Estimated by a model fitted to DFT

ML-estimated r²SCAN+rVV10 run on CoAl(110) on a V-terminated A15-structured V3Si(111) substrate (remark: this method has passed no lab check, and failed one on pairs that react) finished: ideal work of separation = 4 J/m^2
ML-estimated r²SCAN+rVV10 run on R-3m PdCoO2(01-15) on Pm-3m ScPd3(111) finished: ideal work of separation = 2.7 J/m^2
ML-estimated r²SCAN+rVV10 run on ScRh3(110)/LaNi2(100) finished: ideal work of separation = 3.7 J/m^2
ML-estimated r²SCAN+rVV10 run on Pnma PtSi(100) on R-3m NaYS2(0001) (remark: this method failed a lab check: work of separation) finished: ideal work of separation = 0.8 J/m^2
ML-estimated r²SCAN+rVV10 run on Mg(0001)/TaN(11-20) (P-62m) finished: ideal work of separation = 2.4 J/m^2
ML-estimated r²SCAN+rVV10 run on ScNbO4(110)/ScTaO4(110) finished: ideal work of separation = 2.9 J/m^2
ML-estimated r²SCAN+rVV10 run on CuPd(110) on a CuAl2-structured Ni2B(101) substrate (remark: this method has passed no lab check, and failed one on pairs that react) finished: ideal work of separation = 3.8 J/m^2
ML-estimated r²SCAN+rVV10 run on Pm-3m LaMg(110) on Fd-3m ZnAl2O4(111) (remark: this method failed a lab check: work of separation) finished: ideal work of separation = 3 J/m^2
ML-estimated r²SCAN+rVV10 run on Ti5Si4(101)/CdAs2O6(10-10) (remark: this method failed a lab check: work of separation) finished: ideal work of separation = 4 J/m^2
ML-estimated r²SCAN+rVV10 run on rhombohedral GeTe(11-20)/Ba2ZrO4(001) finished: ideal work of separation = 0.4 J/m^2
ML-estimated r²SCAN+rVV10 run on Ir(111) on a rutile-structured MgF2(100) substrate (remark: this method failed a lab check: a work of adhesion's change between two substrates) finished: ideal work of separation = 0.4 J/m^2
ML-estimated r²SCAN+rVV10 run on Al(100)/InS(100) (remark: this method failed a lab check: work of separation) finished: ideal work of separation = 0.6 J/m^2
ML-estimated r²SCAN+rVV10 run on LiPd(0001)/YB6(111) finished: ideal work of separation = 2.2 J/m^2
ML-estimated r²SCAN+rVV10 run on cubic BN(100)/tetragonal ZrO2(001) finished: ideal work of separation = 4.5 J/m^2
ML-estimated r²SCAN+rVV10 run on P-3m1 Zr5Te6(11-20) on P-62m Pt2Ge(10-10) finished: ideal work of separation = 2.6 J/m^2
ML-estimated r²SCAN+rVV10 run on P63/mmc Ta4AlC3(0001) on Im-3m Li(111) finished: ideal work of separation = 2.1 J/m^2
ML-estimated r²SCAN+rVV10 run on TaN(11-20) (P-62m)/Pd(100) finished: ideal work of separation = 2.5 J/m^2
ML-estimated r²SCAN+rVV10 run on AgInSe2(101)/RbNdSe2(0001) finished: ideal work of separation = 0.3 J/m^2
ML-estimated r²SCAN+rVV10 run on ThSe(100)/Th3P4(110) (remark: this method failed a lab check: work of separation) finished: ideal work of separation = 1.5 J/m^2
ML-estimated r²SCAN+rVV10 run on ScNi2(111)/Nb2AlC(0001) finished: ideal work of separation = 5 J/m^2
ML-estimated r²SCAN+rVV10 run on LaRh(001)/Ta2C(0001) finished: ideal work of separation = 3.2 J/m^2
ML-estimated r²SCAN+rVV10 run on KPrS2(0001)/CdAs2(100) finished: ideal work of separation = 0.6 J/m^2
ML-estimated r²SCAN+rVV10 run on F-43m BP(111)A on R-3m Ca2Pt3O8(0001) finished: ideal work of separation = 2.9 J/m^2
ML-estimated r²SCAN+rVV10 run on Pt(100)/perovskite CaSnO3(010) (remark: this method failed a lab check: work of separation) finished: ideal work of separation = 2.1 J/m^2